Surrogate-model predictions

zinc-blende InP (F-43m), substitutional S on the P sublattice next to a Ta atom occupying an In site by ML-estimated HSE06 -> binding energy with pair and constituents neutral 0.32 eV
zinc-blende BAs, boron vacancy beside lutetium at a boron site by estimated HSE06 -> binding energy for Lu_B(0) + v_B(-1) → Lu_B–v_B(-1) 1.11 eV
bulk hexagonal BN, Cl on N's site next to interstitial H by ML-estimated HSE06 -> complex binding energy with E_F at the valence band's top -1.49 eV
wurtzite AlN (P63mc), As on N's site next to interstitial C by ML-estimated HSE06 -> equilibrium binding energy at the conduction band's bottom 0.49 eV
beta-Ga2O3 (C2/m), 1NN complex of substitutional Zr on the Ga site with the Ni_i defect by ML-HSE06 -> binding energy (positive if they attract) (between neutral defects) 0.07 eV
wurtzite GaN (P63mc), complex of one B atom in place of a host Ga atom and the B-on-Ga substitution at nearest-neighbour separation by surrogate HSE06 -> binding energy for B_Ga(0) + B_Ga(0) → B_Ga–B_Ga(0) -0.05 eV
diamond cubic Si (#227), substitutional Bi paired with vanadium in an interstitial position by surrogate HSE -> binding energy (positive if they attract) (Fermi level at mid-gap) -0.15 eV
alpha-quartz GeO2, single Nb atom replacing Ge and one Ge atom in an interstitial position side by side by estimated HSE06 -> binding energy with the Fermi level at the conduction band's bottom 1.59 eV
α-quartz SiO2, C_i-H_i complex by ML-HSE06 -> binding energy for all-neutral constituents 3.37 eV
bixbyite In2O3, C_i defect as a nearest neighbour of the Li_i defect by ML-predicted HSE06 -> binding energy for all-neutral constituents 0.46 eV
theta-Al2O3 (C2/m), B occupying one Al site and interstitial Li side by side by ML-HSE06 -> binding energy (attraction positive) for B_Al(0) + Li_i(+1) → B_Al–Li_i(+1) 0.43 eV
alpha-SnO, Mo in place of one Sn atom next to a vacant O site by ML-HSE06 -> fixed-charge binding energy (q = 0) 0.28 eV